# Machine-learning estimates for possibly hypothetical materials

With ML-hybrid DFT (HSE06), we obtain for Na3K3Te2O6F6 (R-3) an estimated band gap in the presence of spin-orbit coupling of 4.80 eV.

With ML-hybrid DFT (HSE06), we obtain for monoclinic C8H7NO6 (P21/m) an estimated band gap in the presence of spin-orbit coupling of 4.22 eV.

With ML-HSEsol, we obtain for monoclinic Li2CaSnGeTe4 (Cm) an estimated band gap in the presence of spin-orbit coupling of 1.03 eV.

Calculations on trigonal RbLa4Ag3Sb8 (P-3m1) with ML-DFT (r2SCAN) yield an estimated band gap in the presence of spin-orbit coupling of 0.00 eV.